Sn in the Cu matrix (T = 700 K) by ML-r2SCAN meta-GGA => Gibbs free energy of grain boundary segregation -0.61 eV
In in the Al matrix (T = 750 K) by ML-r2SCAN meta-GGA => Gibbs free energy of grain boundary segregation -0.50 eV
Br in the Ag matrix (T = 900 K) by ML-r2SCAN meta-GGA => Gibbs free energy of grain boundary segregation -0.49 eV
Br in the Cu matrix (T = 850 K) by ML-r2SCAN meta-GGA => Gibbs free energy of grain boundary segregation -1.10 eV
Y in the Cu matrix (T = 800 K) by ML-r2SCAN meta-GGA => Gibbs free energy of grain boundary segregation -1.41 eV
Rh in the Ru matrix (T = 550 K) by ML-r2SCAN meta-GGA => Gibbs free energy of grain boundary segregation -0.19 eV
Na in Al at 700 K by ML-r2SCAN meta-GGA => Gibbs free energy of grain boundary segregation -0.77 eV
Sb in the Ag matrix (T = 650 K) by ML-r2SCAN meta-GGA => Gibbs free energy of grain boundary segregation -0.16 eV